Surrogate-model predictions

surrogate DFT-r2SCAN gives Nb migration by the interstitial mechanism in SiC (P63mc) (4H, charge +4) a migration barrier of 2.31 eV.
estimated DFT-r2SCAN gives interstitial Cr diffusion in tetragonal ZrO2 (P4_2/nmc) (doubly positive) a migration barrier of 2.06 eV.
ML-estimated DFT-r2SCAN gives interstitial Si diffusion in ordered zinc blende In0.5Ga0.5As (P-4m2) (net charge 0) a migration barrier of 0.56 eV.
estimated DFT-r2SCAN predicts that interstitial Mn diffusion in ordered ferroelectric Hf0.5Zr0.5O2 (Pc) (net charge 0) has a migration barrier of 1.86 eV.
ML-estimated DFT-r2SCAN predicts that O migration by the vacancy mechanism in ZnTe (F-43m) (zinc-blende, on Te's site, paired with a vacancy of Te, charge 0) has a migration barrier of 2.02 eV.
surrogate DFT-r2SCAN gives diffusion of N-site W via N vacancies in rock salt TiN (Fm-3m) a migration barrier of 3.67 eV.
ML-estimated DFT-r2SCAN predicts that In migration by the interstitial mechanism in GeO2 (P42/mnm) (rutile, charge +1) has a migration barrier of 0.71 eV.
ML-estimated DFT-HSE06 gives diffusion of Sn-site Re via Sn vacancies in rutile SnO2 (P4_2/mnm) (singly negative) a migration barrier of 3.97 eV.
ML-predicted DFT-r2SCAN predicts that interstitial Fe diffusion in diamond-cubic C (Fd-3m) (net charge 0) has a migration barrier of 1.43 eV.
ML-DFT-r2SCAN predicts that diffusion of In-site Ta via In vacancies in bixbyite In2O3 (Ia-3) (singly negative) has a migration barrier of 3.13 eV.
ML-predicted DFT-r2SCAN gives diffusion of Si-site Cr via Si vacancies in diamond-cubic Si (Fd-3m) (singly negative) a migration barrier of 1.45 eV.
ML-estimated DFT-HSE06 gives interstitial Cr diffusion in garnet Y3Al5O12 (Ia-3d) (singly positive) a migration barrier of 0.65 eV.